These calculated values have been blurred a little, so none is exact

SnO (P4/nmm), H migration by the interstitial mechanism, tetragonal, charge +1 / approximate HSE06 / migration barrier (within the (0 0 1) plane): 0.79 eV
Y3Al5O12 (Ia-3d), diffusing Sn interstitials carrying total charge +4, garnet / approximate r2SCAN (remark: r2SCAN's barrier changed by -0.30 eV from the smaller supercell to the larger, so it may not be converged in the cell's size; In r2SCAN a form with the displaced host atom further from the guest, or the host further rearranged, lies up to 0.2 eV below the lowest compact form) / migration barrier (in all three dimensions): 1.7 eV
monoclinic HfO2, F substituting O and migrating via a O vacancy [+1] / approximate HSE06 / diffusion barrier (within the (1 0 0) plane): 3.06 eV
Sc2O3, Au_i with charge -1, bixbyite / approximate HSE06 (remark: In r2SCAN a form with the displaced host atom further from the guest, or the host further rearranged, lies up to 0.8 eV below the lowest compact form) / migration barrier (in all three dimensions): 1.28 eV